LaY9InCu5Si6 (space group P-1), neutral Y vacancy, Y-rich; ML-DFT (r2SCAN); formation energy 2.9 eV
Ca₃La₇Gd₂Al₃O₂₀ (space group R-3), V_{O} (q = 0) defect, under oxygen-rich conditions; ML-DFT (r2SCAN); formation energy 6.6 eV